Machine-learning estimates, not calculations

estimated HSE06 predicts that the Al_Zr-V_Zr pair in m-ZrO2 has a binding energy (positive if they attract) (between neutral defects) of 1.09 eV. ML-predicted HSE06 gives a complex of substitutional Fe on the Hf sublattice and a vacancy on the Zr site in Hf0.5Zr0.5O2 in hafnia's polar orthorhombic form, with Hf and Zr in alternate (001) planes a binding energy for Fe_Hf(-1) + v_Zr(-1) → Fe_Hf–v_Zr(-2) of 0.32 eV. estimated HSE06 gives a Cl atom occupying an O site next to Li at a Cu site in cuprite (Cu2O) a binding energy of the pair in charge state -1 of 0.07 eV. surrogate HSE06 predicts that a Na atom occupying a Ce site next to a Si_Ce substitution in ceria (CeO2) (remark: shallow levels aren't counted) has a E(+1/0) − E_VBM of 0.79 eV. ML-HSE06 predicts that a complex of Al substituting for Sr and a vanadium interstitial in antiferrodistortive strontium titanate has a pair binding energy for Al_Sr⁺ + vanadiumᵢ⁰ → (Al_Sr-vanadiumᵢ)⁺ (positive means attraction) of 0.65 eV. ML-HSE predicts that O at an interstitial site neighboring vanadium at an interstitial site in GaN (remark: shallow levels aren't counted) has a transition level above valence band (+1/0) of 2.42 eV. estimated HSE06 gives a complex of Mg replacing a Si atom and a Li atom at an interstitial site in 4H-SiC (P63mc) a complex binding energy for total charge -1 of 1.63 eV. estimated HSE06 gives a complex of the Se_As substitutional defect and the Cr_i defect at nearest-neighbour separation in zinc-blende GaAs (remark: shallow levels aren't counted) an energy of the +1/0 transition above the valence band top of 1.31 eV. ML-estimated HSE06 gives a single O vacancy next to substitutional As on the O site in wurtzite ZnO a binding energy (positive if they attract) (As_O(0) + v_O(+2) → As_O–v_O(+2)) of 0.6 eV. ML-predicted r2SCAN gives interstitially diffusing As in charge state +1 in CaF2 (fluorite-type) a rate-limiting migration barrier of 1.21 eV. estimated HSE06 gives La on Zn's site next to N on O's site in crystalline InGaZnO4, with Ga and Zn ordered in rows (remark: shallow levels aren't counted) a transition level above valence band (+5/+3) of 0.63 eV. ML-estimated HSE06 predicts that the nearest-neighbour pair of a single Co interstitial and W substituting for Hf in baddeleyite-type HfO2 has a fixed-charge binding energy for W_Hf(+1) + Co_i(+1) → W_Hf–Co_i(+2) of 0.1 eV.